Surrogate-model predictions

Task: estimate the estimated HSE06 result for interstitial Co in the first coordination shell of the Cd-on-B substitution in zinc-blende BAs.
Answer: neutral complex dissociation energy 1.88 eV

Task: estimate the ML-predicted HSE06 result for interstitial Ni next to Re occupying one Zr site in baddeleyite (ZrO2) (remark: shallow levels aren't counted).
Answer: ε(+3/+2) − E_V 2.53 eV